| Compound | Space group | Method | Estimated band gap [eV] |
|---|---|---|---|
| Li3C12Te | P-3m1 | ML-HSE06 | 0.00 |
| Nb4Ti3Ta4Hf3Ba16O48 | P1 | ML-HSE06 | 3.96 |
| SnRb4SiSe6 | P1 | ML-HSE06 | 2.86 |
| TiGe2NbO6 | P1 | ML-HSE06 | 1.78 |
| Cd2Tl3Br3Cl4 | Immm | ML-HSE06 | 3.60 |
| RbAg4Cl7 (rubidium silver chloride) | Immm | ML-HSE06 | 0.00 |
| InAuTeO | P2/m | ML-GW (G₀W₀@HSE06) | 0.49 |
| YbIn2S7B2 | C2 | ML-HSE06 | 1.60 |